A fitted model's guesses for materials that may not exist (not first-principles results).

At the ML-HSE06 level, LiHgAl₃Hf₃O₁₂ (space group P-1, triclinic) shows an estimated smallest valence-to-conduction band separation at the same k-point of 4.26 eV.
At the ML-r²SCAN level, Li₂CuZrF₈ (space group Pc, monoclinic) (at 300 kelvin) shows a lattice thermal conductivity κ_L for 100 nm grains of 1.74 W/m-K.
According to ML-r²SCAN, IrZr (space group Cmcm) has an electrical resistivity times electron mean free path (ρ·λ) for transport along the best axis of 8.9 ×10⁻¹⁶ Ω m².
At the ML-r²SCAN level, Al₂In₁₂Sn₉Mo₆Pt (space group Immm, orthorhombic) shows an ε_2^inter(1.5 eV) of 26.7.
At the ML-r²SCAN+U shifted to the HSE06 gap level, Na₃MgFe₂Ni₄O₁₂ (space group P-1, triclinic) shows a refractive-index anisotropy at 589 nm of 0.64.
At the ML-r²SCAN level, Nb₄SiTe₄ (space group Pbam, orthorhombic) shows a phonon free energy at 600 K of -156 meV per atom.
According to ML-r²SCAN, InCo₂Rh (space group P4/mmm, tetragonal) has a spin-wave bandwidth of 621 meV.
At the ML-r²SCAN+rVV10 level, SnO2(N2O4) (space group Pca21) shows a C66 of 9.5 GPa.